Surrogate-model predictions

- diamond-cubic carbon, interstitial Ga (Ga_i) diffusion, charge state +3: estimated DFT-r2SCAN migration barrier 2.13 eV
- wurtzite zinc monoxide (P6_3mc, #186), C interstitial neighboring a Li interstitial: ML-DFT-HSE06 binding energy (positive if they attract) (C_i(+2) + Li_i(+1) → C_i–Li_i(+3)) -0.8 eV
- ordered ferroelectric Hf0.5Zr0.5O2, interstitial Al (Al_i) diffusion, charge state +1: ML-estimated DFT-r2SCAN migration barrier 2.08 eV
- wurtzite aluminium nitride, Mn atom occupying an Al lattice site neighboring a Zr atom occupying an Al lattice site: ML-estimated DFT-HSE06 (remark: shallow levels aren't counted) transition level below conduction band (+2/+1) 4.83 eV
- monoclinic hafnium dioxide, Si atom occupying an O lattice site neighboring a Co interstitial: surrogate DFT-HSE06 (remark: shallow levels aren't counted) transition level above valence band (+3/+2) 2.44 eV
- bixbyite scandium(III) oxide, Ge atom occupying a Sc lattice site neighboring a Mn atom occupying a Sc lattice site: ML-DFT-HSE06 binding energy (positive if they attract) (Ge_Sc(+1) + Mn_Sc(0) → Ge_Sc–Mn_Sc(+1)) 0.23 eV
- h-BN (P63/mmc), Nb on B's site next to interstitial Na: surrogate DFT-HSE06 (remark: shallow levels aren't counted) transition level above valence band (+2/+1) 1.63 eV
- diamond cubic Si (Fd-3m), O on Si's site next to P on Si's site: surrogate DFT-HSE06 binding energy (positive if they attract) (O_Si(-1) + P_Si(+1) → O_Si–P_Si(0)) 1.63 eV
- rutile SnO2 (P42/mnm), Mg on Sn's site next to Si on Sn's site: estimated DFT-HSE06 binding energy (positive if they attract) (Mg_Sn(-1) + Si_Sn(0) → Mg_Sn–Si_Sn(-1)) 0.71 eV
- 2H-molybdenum(IV) sulfide (P6_3/mmc, #194), C atom occupying a S lattice site neighboring a Mn interstitial: estimated DFT-HSE06 binding energy (positive if they attract) (C_S(-1) + Mn_i(+2) → C_S–Mn_i(+1)) 2.03 eV
- zinc-blende indium monophosphide, interstitial Ru (Ru_i) diffusion, charge state +1: ML-DFT-r2SCAN migration barrier 0.84 eV
- zinc-blende SiGe (F-43m), In on Si's site next to interstitial N, an ordered alloy: ML-estimated DFT-HSE06 binding energy (positive if they attract) (In_Si(-1) + N_i(+1) → In_Si–N_i(0)) 0.57 eV
- diamond-cubic germanium (Fd-3m, #227), substitutional S neighboring a N interstitial: ML-estimated DFT-HSE06 binding energy (positive if they attract) (S_Ge(+1) + N_i(0) → S_Ge–N_i(+1)) 1.51 eV
- ZrSiO4 (I41/amd), Ag on Zr's site next to Sc on Si's site: surrogate DFT-HSE06 binding energy (positive if they attract) (Ag_Zr(-2) + Sc_Si(-1) → Ag_Zr–Sc_Si(-3)) -0.21 eV
- hafnon (hafnium(IV) silicate), Na atom occupying a Si lattice site neighboring a Zn atom occupying a Si lattice site: ML-estimated DFT-HSE06 binding energy (positive if they attract) (Na_Si(+1) + Zn_Si(+1) → Na_Si–Zn_Si(+2)) 0.87 eV
- monoclinic zirconium oxide, Te–vacancy pair moving on the O sublattice, charge state +2: estimated DFT-HSE06 migration barrier 2.71 eV